Estimated by a model fitted to DFT

crystal & space group & case & functional & remark & position of the -5/-6 level above the VBM [eV] \\
\hline
HfO2 & Pca21 & Sn_Hf-Ta_Hf complex & estimated HSE06 & shallow levels aren't counted & 5.8 \\